Estimated by a model fitted to DFT

ML-r2SCAN+rVV10 run on Fd-3m ZnCr2O4(100) on Cmcm Sr3Sn2O7(100) finished: work of separation per unit area = 1.61 J m⁻²
ML-r2SCAN+rVV10 run on zinc-blende ZnTe(100)/defect chalcopyrite ZnAl2Te4(100) interface finished: work of separation per unit area = 1.07 J m⁻²
ML-r2SCAN+rVV10 run on orthorhombic Ca2Ge(100)/orthorhombic SrCaGe(100) interface finished: work of separation per unit area = 1.55 J m⁻²
ML-r2SCAN+rVV10 run on tetragonal Sn(110)/rhombohedral Bi2Se3(0001) interface (remark: this method failed a lab check: work of separation) finished: work of separation per unit area = 0.37 J m⁻²
ML-r2SCAN+rVV10 run on cubic ThN(110)/tetragonal Hf2Si(211) interface finished: work of separation per unit area = 2.62 J m⁻²
ML-r2SCAN+rVV10 run on rhombohedral ZnPtF6(01-12)/monoclinic InTaO4(110) interface finished: work of separation per unit area = 0.72 J m⁻²
ML-r2SCAN+rVV10 run on Fm-3m Al(111) on P4/mmm TiAl(101) finished: work of separation per unit area = 3.21 J m⁻²
ML-r2SCAN+rVV10 run on rhombohedral IrF3(10-14)/cubic Rb2Te(110) interface finished: work of separation per unit area = 1.84 J m⁻²
ML-r2SCAN+rVV10 run on Re(0001)/FeB-type HfSi(111) interface (remark: this method has passed no lab check, and failed one on pairs that react) finished: interface separation energy = 3.88 J m⁻²
ML-r2SCAN+rVV10 run on face-centered cubic Ag(110)/tetragonal Rb2HgO2(001) interface (remark: this method failed a lab check: work of separation) finished: work of separation per unit area = 0.49 J m⁻²
ML-r2SCAN+rVV10 run on CuAu(101)/antifluorite-type Na2O(111) interface (remark: this method failed a lab check: a work of adhesion's change between two substrates) finished: interface separation energy = 0.64 J m⁻²
ML-r2SCAN+rVV10 run on hexagonal ZnS(0001)B/trigonal HfS2(0001) interface finished: work of separation per unit area = 0.18 J m⁻²
ML-r2SCAN+rVV10 run on Mn5Si3-type Y5Si3(10-10)/monoclinic ZnWO4(010) interface (remark: this method failed a lab check: work of separation) finished: work of separation per unit area = 2.18 J m⁻²
ML-r2SCAN+rVV10 run on hexagonal NiAs(10-10)/orthorhombic V2C(010) interface finished: work of separation per unit area = 2.88 J m⁻²
ML-r2SCAN+rVV10 run on cubic Nb3Sn(110)/β-Ba2TiO4(10-1) interface (remark: this method failed a lab check: work of separation) finished: work of separation per unit area = 1.87 J m⁻²
ML-r2SCAN+rVV10 run on orthorhombic Zn2SnO4(010) [spinel (110)]/cubic ZnFe2O4(110) interface finished: work of separation per unit area = 2.09 J m⁻²
ML-r2SCAN+rVV10 run on rhombohedral MoB2(10-14)/antiperovskite Ti3InN(111) interface finished: work of separation per unit area = 4.33 J m⁻²
ML-r2SCAN+rVV10 run on W(110)/rhombohedral trifluoride-type AlF3(10−10) interface (remark: this method failed a lab check: a work of adhesion's change between two substrates) finished: interface separation energy = 0.91 J m⁻²
ML-r2SCAN+rVV10 run on hexagonal ZrB2(0001)/marcasite-type NiSb2(010) interface finished: work of separation per unit area = 2.64 J m⁻²
ML-r2SCAN+rVV10 run on Mo(110) on BeO(11−20) (wurtzite structure) (remark: this method failed a lab check: a work of adhesion's change between two substrates) finished: interface separation energy = 1.31 J m⁻²
ML-r2SCAN+rVV10 run on Pm-3m SrHg(100) on Pnma Sb2S3(101) (remark: this method failed a lab check: work of separation) finished: work of separation per unit area = 1.76 J m⁻²
ML-r2SCAN+rVV10 run on hexagonal Be(0001)/rhombohedral Bi(0001) interface finished: work of separation per unit area = 0.74 J m⁻²
ML-r2SCAN+rVV10 run on Pb(001)/Si-terminated A15-type V3Si(111) interface (remark: this method has passed no lab check, and failed one on pairs that react) finished: interface separation energy = 1.78 J m⁻²
ML-r2SCAN+rVV10 run on cubic Mo3Si(110)/trigonal Ti2O(10-10) interface finished: work of separation per unit area = 4.89 J m⁻²
ML-r2SCAN+rVV10 run on orthorhombic PtGe2(010)/orthorhombic BaSiO3(001) interface (remark: this method failed a lab check: work of separation) finished: work of separation per unit area = 0.95 J m⁻²
ML-r2SCAN+rVV10 run on fcc Au(111)/orthorhombic SiSe2(010) interface (remark: this method failed a lab check: work of separation) finished: work of separation per unit area = 0.41 J m⁻²
ML-r2SCAN+rVV10 run on cubic ScS(100)/orthorhombic SrZnO2(100) interface (remark: this method failed a lab check: work of separation) finished: work of separation per unit area = 0.81 J m⁻²
ML-r2SCAN+rVV10 run on tetragonal MoO2(100)/PuBr3-type DyCl3(010) interface (remark: this method failed a lab check: work of separation) finished: work of separation per unit area = 0.25 J m⁻²
ML-r2SCAN+rVV10 run on orthorhombic AlGaN2(100) [wurtzite (11-20)]/monoclinic Mg3P2O8(011) interface finished: work of separation per unit area = 1.01 J m⁻²
ML-r2SCAN+rVV10 run on Pm-3n Nb3Sn(110) on I-4 Cu2ZnSnS4(001) (remark: this method failed a lab check: work of separation) finished: work of separation per unit area = 3.66 J m⁻²
ML-r2SCAN+rVV10 run on orthorhombic In4Se3(010)/tetragonal Ba2SnO4(001) interface finished: work of separation per unit area = 0.4 J m⁻²
ML-r2SCAN+rVV10 run on trigonal Ti3O(10-10)/hexagonal BeO(0001)A interface (remark: this method failed a lab check: work of separation) finished: work of separation per unit area = 1.9 J m⁻²